ML estimates.

| Compound | Functional | Remark | Zero-frequency dielectric constant |
|---|---|---|---|
| amorphous 43.4TeO2–42.3ZrO2–14.3Al2O3 (mol%) | ML-r2SCAN | a learned potential made the glass | 16.1 |
| a-Ga0.68Si0.32O1.66 | ML-r2SCAN | a learned potential made the glass | 8.2 |
| a-Sc0.36Al0.29Si0.26Ti0.09O1.675 | ML-r2SCAN | a learned potential made the glass | 11.1 |
| a-AlBSiOxNy (Al:B:Si = 43:33:24, O:N = 76:24) | ML-r2SCAN | a learned potential made the glass | 6.42 |
| amorphous Hf52Pd35La13 oxide | ML-r2SCAN | a learned potential made the glass | 18.9 |
| a-Si–H (73 at.% Si and 27 at.% H, mass density 2.326 g cm⁻³) | ML-r2SCAN | a learned potential made the glass | 14.9 |
| amorphous Ta41Hf40Al19 oxide | ML-r2SCAN | a learned potential made the glass | 16.4 |
| a-SiCaBOxNy (Si:Ca:B = 69:18:13, O:N = 67:33) | ML-r2SCAN | a learned potential made the glass | 7.00 |
| amorphous In47Te34La19 oxide | ML-r2SCAN | a learned potential made the glass | 17.5 |
| a-Ge0.24As0.11Te0.33Se0.32 | ML-r2SCAN | a learned potential made the glass | 15.0 |
| amorphous Zr83Al10Sc7 oxide | ML-r2SCAN | a learned potential made the glass | 22.4 |
| amorphous Al63B37 oxynitride with 39% N | ML-r2SCAN | a learned potential made the glass | 7.7 |
| a-Ca0.37Si0.37B0.2Al0.06O1.5 | ML-r2SCAN | a learned potential made the glass | 7.6 |
| amorphous Zr78Al11La11 oxide | ML-r2SCAN | a learned potential made the glass | 22.6 |
| a-B0.64Al0.36O1.5 | ML-r2SCAN | a learned potential made the glass | 4.91 |
| amorphous La52Hf21Mo17Ti10 oxide | ML-r2SCAN | a learned potential made the glass | 21.7 |